{"compound": "melt-quenched amorphous Ge-Se-Te (40 at.% Se and 10 at.% Te, balance Ge)", "method": "ML-r²SCAN+D3", "remark": "a learned potential made the glass", "predicted energy gap excluding band tails [eV]": 1.3}
{"compound": "Ag5Pb2S6", "space_group": "P-31m, no. 162", "method": "ML-r²SCAN", "bulk modulus B [GPa]": 62}
{"compound": "bilayer TiScS4", "method": "ML-r²SCAN+rVV10", "remark": "this method failed a lab check", "work of separation [J m-2]": 0.35}
{"compound": "In2Mg2SeTe4", "space_group": "P-1, no. 2", "method": "ML-HSE06", "predicted energy gap [eV]": 1.4}
{"compound": "junction between Al0.125Ga0.875As0.625P0.375 and Ga0.375In0.625P grown on Al0.8125Ga0.1875As(001)", "method": "ML-HSE06 + SOC", "remark": "this method failed a lab check", "conduction band offset (In0.625Ga0.375P relative to Al0.125Ga0.875As0.625P0.375) [eV]": -0.2}
{"compound": "NbO9SiSr4", "space_group": "P2/m, no. 10", "method": "ML-r²SCANh", "total (electronic + ionic) dielectric constant": 17}
{"compound": "åkermanite-type Ba2CoGe2O7", "system": "migration of the Ba interstitial, ion charge: 2, path: the easiest", "method": "ML-r²SCAN+U on a learned potential's paths", "migration energy barrier [eV]": 0.7}
{"compound": "Zn0.1875Cd0.8125Se/In0.75Al0.25As0.4375P0.5625 on GaSb(001)", "method": "ML-HSE06 + SOC", "remark": "this method failed a lab check", "valence band offset (Zn0.1875Cd0.8125Se relative to In0.75Al0.25As0.4375P0.5625) [eV]": -0.6}
{"compound": "NbMnGe/α-Ga2O3(11-20) interface", "method": "ML-r²SCAN", "specific interfacial energy [J m-2]": 0.1}
{"compound": "RbNaMo2O4", "space_group": "R-3m", "system": "neutral O vacancy, O-rich", "method": "ML-r²SCAN+U", "E_f [eV]": 5.5}
{"compound": "WN on InP(001)", "method": "ML-r²SCAN with HSE06 band edges", "remark": "this method failed a lab check", "barrier height ΦBn [eV]": 0.2}
{"compound": "KTe3V2", "space_group": "P-3m1, no. 164", "method": "ML-r²SCAN", "bulk modulus B [GPa]": 40}
{"compound": "CsGaMo2S8", "space_group": "P-3, no. 147", "method": "ML-r²SCAN+U and HSE06", "total (electronic + ionic) dielectric constant": 9}
{"compound": "AlGeIn2La4", "space_group": "R-3m, no. 166", "method": "ML-r²SCAN", "plasma frequency [eV]": 2.9}
{"compound": "Co(0001)/Ta2O5(110) interface", "method": "ML-r²SCAN+rVV10 with HSE06 band edges", "barrier height ΦBn [eV]": 1.8}
{"compound": "CuIn2PS2", "space_group": "I-4m2", "system": "Ge on P's site", "method": "ML-HSE06", "remark": "further charges may be stable", "(0/−) thermodynamic transition level above the valence band edge [eV]": 0.3}